Machine-learning estimates, not calculations

crystal; space group; system; theory; remark; result
α-Al2O3; R-3c, no. 167; (O_Al–C_O) defect complex; ML-predicted hybrid DFT (HSE06); shallow levels aren't counted; transition level ε(2-/3-) measured from the VBM 5.58 eV
alpha-SnO; -; (Cu_i–Zn_Sn) defect complex; surrogate hybrid DFT (HSE06); shallow levels aren't counted; transition level ε(0/1-) measured from the VBM 0.19 eV